{"formula": "ordered Sn0.75Si0.25", "sg": "P-4m2", "case": "Fe at the Sn position", "xc": "ML-r2SCAN, against HSE06's band edges", "energy separation between the deepest defect level and the nearest band edge [eV]": 0.161}
{"formula": "ordered Zn0.75Hg0.25Se", "sg": "P-43m", "case": "Au at the Hg position", "xc": "ML-r2SCAN+rVV10, against HSE06's band edges", "energy separation between the deepest defect level and the nearest band edge [eV]": 0.62}
{"formula": "ZnP2", "sg": "P21/c", "case": "Ag interstitial", "xc": "ML-r2SCAN, against HSE06's band edges", "energy separation between the deepest defect level and the nearest band edge [eV]": 0.302}
{"formula": "Bi10Mo3O24", "sg": "C2", "case": "N interstitial", "xc": "ML-r2SCAN, against HSE06's band edges", "energy separation between the deepest defect level and the nearest band edge [eV]": 1.82}
{"formula": "K2SnSe2", "sg": "P21/c", "case": "P at the Se position", "xc": "ML-r2SCAN+rVV10, against HSE06's band edges", "energy separation between the deepest defect level and the nearest band edge [eV]": 0.63}
{"formula": "Cu2In2TeS3", "sg": "C2", "case": "Ga interstitial", "xc": "ML-r2SCAN, against HSE06's band edges", "energy separation between the deepest defect level and the nearest band edge [eV]": 0.272}
{"formula": "Sr4SnSe2S3", "sg": "R-3m", "case": "H interstitial", "xc": "ML-r2SCAN, against HSE06's band edges", "energy separation between the deepest defect level and the nearest band edge [eV]": 0.94}
{"formula": "Be2SiCN4", "sg": "Pc", "case": "F interstitial", "xc": "ML-r2SCAN, against HSE06's band edges", "energy separation between the deepest defect level and the nearest band edge [eV]": 2.59}